A fitted model's guesses for real and hypothetical materials (not first-principles results)

Formula, Space group, System, Functional, Remark, Result
a-Si0.7Ca0.17B0.06Al0.07O1.76, -, -, ML-r2SCAN+rVV10, a learned potential made the glass, elastic modulus 64 GPa
BaSc5Ga3SiGe4, #107, -, ML-DFT (r2SCAN), -, shear modulus of elasticity 41.5 GPa
TlMnBiCl6, P-31c, -, ML-r2SCAN+rVV10, -, effective mass of holes 2.00 m_0
CsK4NaGa2NHS5, #1, -, ML-r2SCAN+rVV10, -, shear modulus of elasticity 11.7 GPa
Na32Hf16AsN31, #156, -, ML-DFT (r2SCAN), -, shear modulus of elasticity 53 GPa
(0 0 1)-oriented Tl2InTaS5 surface, #9, -, ML-DFT (r2SCAN), -, E_vac − E_VBM 5.41 eV
fcc metallic silver, -, isolated Ti solute atom, ML-DFT (r2SCAN), -, enthalpy of solution from the pure element 0.60 eV
amorphous Si81Mg19 oxynitride with 34% N, -, -, ML-DFT (r2SCAN), a learned potential made the glass, E_form -2.20 eV/atom
a-Sb0.3Se0.26Ge0.22Te0.22, -, -, ML-r2SCAN with HSE06's shift, a learned potential made the glass; this method failed a lab check, predicted optical gap E_opt from Tauc extrapolation 0.61 eV
MgOs4Ge3, Im-3m, (110) surface, ML-DFT (r2SCAN), -, work function 4.68 eV
Ni5(TeO3)4Br2, #15, -, ML-r2SCAN+U+rVV10, -, predicted VBM–CBM gap 3.12 eV
Cr3GaC, #63, "vacancy-mediated Ga self-diffusion, path: the easiest", ML-r2SCAN on a learned potential's paths, -, diffusion energy barrier 0.94 eV
La3Ta3Sb2, #65, -, ML-DFT (r2SCAN), -, bulk modulus B 77 GPa
NiAl (110)–LiTaO3 (11−20) interface, -, -, ML-r2SCAN+rVV10 with HSE06 band edges, -, Schottky barrier Φ_n 1.14 eV
a-Al0.8Ta0.2O1.7, -, -, ML-r2SCAN+rVV10, a learned potential made the glass, elastic modulus 146 GPa
rhombohedral perovskite LaCuO3 (01-12) on a cubic SrTiO3 (100) substrate, -, -, ML-r2SCAN+rVV10 with HSE06 band edges, this method failed a lab check, Schottky barrier Φ_n 1.28 eV
(0 1 0)-oriented MgHg2Te3 surface, #9, from the bulk band edges, ML-r2SCAN+rVV10, -, E_vac − E_VBM 5.45 eV
BiRhRuO6, #7, -, ML-r2SCAN+rVV10, -, plasma energy ħω_p 1.15 eV
(1 1 0)-oriented Sc7Al surface, #225, -, ML-DFT (r2SCAN), -, surface formation energy 1.31 J/m²
SrCd2Br6, #166, -, ML-r2SCAN+rVV10, -, heat of formation -1.48 eV/atom
amorphous SiO2/HfO2 interface modified by an oxide layer of 75 at.% Mg and 25 at.% Sc on a cation basis, -, -, ML-DFT (r2SCAN), a learned potential made the glass; this method failed a lab check; the HfO2 is largely crystalline, shift in threshold voltage -0.312 V
(0 0 1)-oriented Cr5SbSe4 surface, #87, -, ML-DFT (r2SCAN), -, work function 4.26 eV
(0 0 1)-oriented Y3Cu2Ga surface, #63, -, ML-DFT (r2SCAN), -, surface formation energy 1.18 J/m²
"GaSb0.5625As0.4375/GaSb0.125As0.875 heterostructure, coherently strained to (001)-oriented InP", -, -, ML-HSE06+SOC, this method failed a lab check, band offset CBM(GaAs0.875Sb0.125) − CBM(GaAs0.4375Sb0.5625) -0.30 eV